Surrogate-model predictions

| compound | theory | remark | work of separation [J/m^2] |
|---|---|---|---|
| film of Nb2C(201) on AlB2(10-12) | estimated r2SCAN+rVV10 | - | 3.83 |
| film of Pt(100) on AgAlSe2(110) | estimated r2SCAN+rVV10 | this method failed a lab check: work of separation | 2.29 |